{"compound": "rhombohedral Y3TeO6", "space_group": "R-3, rhombohedral", "method": "ML-r2SCAN + SOC", "valence-band spin-splitting constant [eV Å]": 0.0000}
{"compound": "monoclinic In8PaYSr2Sb6P6", "space_group": "P2/m, monoclinic", "method": "ML-r2SCAN + SOC", "valence-band spin-splitting constant [eV Å]": 0.0000}
{"compound": "triclinic Ga20H16", "space_group": "P-1, triclinic", "method": "ML-r2SCAN + SOC", "valence-band spin-splitting constant [eV Å]": 0.0000}
{"compound": "NH4SmHP3O10", "space_group": "Pmm2", "method": "ML-r2SCAN + SOC", "valence-band spin-splitting constant [eV Å]": 0.0700}
{"compound": "triclinic C12H18N2Sr", "space_group": "P-1, triclinic", "method": "ML-r2SCAN + SOC", "valence-band spin-splitting constant [eV Å]": 0.0000}
{"compound": "monoclinic C12H22Br2", "space_group": "C2/c, monoclinic", "method": "ML-r2SCAN + SOC", "valence-band spin-splitting constant [eV Å]": 0.0000}
{"compound": "cubic Ga2In3Tl10As5Br30", "space_group": "Fm-3m, cubic", "method": "ML-r2SCAN + SOC", "valence-band spin-splitting constant [eV Å]": 0.0000}
{"compound": "orthorhombic ZnCdO2", "space_group": "Pmn21, orthorhombic", "method": "ML-r2SCAN + SOC", "valence-band spin-splitting constant [eV Å]": 0.1139}